Estimated by a model fitted to DFT

Al<sub>5</sub>C<sub>3</sub>N (0001) with a PtCoO<sub>2</sub> (0001) overlayer by ML-estimated r2SCAN+rVV10 (remark: this method failed a lab check: work of separation) → work of separation 3.82 J/m^2
LiZn (111) with an YbSi<sub>2</sub> (10-11) overlayer by ML-estimated r2SCAN+rVV10 → work of separation 1.37 J/m^2